Estimates, from a fitted model

Columns: ML-estimated forbidden gap [electronvolts]; ML-estimated compression modulus [GPa]; ML-estimated thermal conductivity λ [W/(m K)]; ML-estimated formation energy [eV/atom]
CaLi4O6Si4, 3.40 69 3.52 -2.26
NaGa3Zr3Se11, 1.61 34 0.93 -1.19
BaMgTeF, 2.39 42 2.03 -2.41
P-31c PbFeTeO6, 2.18 120 3.98 -1.36
SrFeSeO, 1.53 61 2.64 -1.86
SnBi4O7, 2.60 73 1.24 -1.35
In0.89Ga0.11P, 1.50 70 15.7 -0.36
GeO0.2Se0.8, 1.32 30 1.07 -0.41
CuTi1.19Sn0.81S4, 0.50 63 0.97 -0.97
NbAg3Se4, 2.05 23 0.99 -0.45
Na2SrGeSe4, 2.72 29 1.10 -1.25
KIn(IO3)4, 4.17 27 1.07 -0.73
ScS2PO8, 5.83 33 2.91 -2.20
Ba3InO4Cl, 3.84 65 1.51 -2.70
Ge0.05As0.95, 0.77 39 2.63 0.00
Pnma PrTmS2.82Se0.18, 2.18 78 1.15 -2.34
Cd0.2Ga0.63Sb0.8Te0.37, 0.72 46 2.22 -0.26
Li3In6Ag3Ge2Se14, 1.65 37 0.89 -0.63
Ca0.999Cu0.001O, 6.71 110 26.5 -3.30
Si0.3Ge0.7O2, 5.87 53 8.9 -2.31
Bi2Gd0.8Ga0.2O4Cl, 2.45 73 1.51 -2.05
MnInGaSe4, 2.25 38 2.07 -0.74
Cs2PAgS4, 2.77 17 0.466 -0.93
KGaGeTe4, 1.11 17 0.91 -0.52
AgSb(SO4)2, 3.79 35 1.07 -1.34
Si0.06HC2.94, 1.84 18 9.5 0.13
Sr14PdSb11, 0.77 39 0.83 -1.13
CsTi0.23W1.77O6, 3.30 75 1.51 -2.36
GeTe3As, 0.64 34 0.82 -0.09
Ag1.36Na0.64SiP2, 1.23 58 1.45 -0.28
EuSbYb0.9Y0.1O4Cl, 2.62 90 2.56 -2.82
La7S6Cl6.75Br2.25, 3.78 55 1.08 -2.64